Surrogate-model predictions

Task: estimate the surrogate HSE06 hybrid DFT result for a Co–P defect pair (Co_i–P_Hf) in hafnium(IV) oxide in #29 (remark: shallow levels aren't counted).
Answer: E_CBM - E(2-/3-) 0.99 eV